Ti6IrSb (Pm-3), (210) surface; ML-r²SCAN; work function Φ 3.85 eV
Co5Cu7 (010) surface (Cmmm); ML-r²SCAN; work function Φ 4.63 eV
TiPt3 (331) surface (Fm-3m); ML-r²SCAN; work function Φ 4.84 eV
BaIr2Bi2 (P21/m), (100) surface; ML-r²SCAN; work function Φ 3.66 eV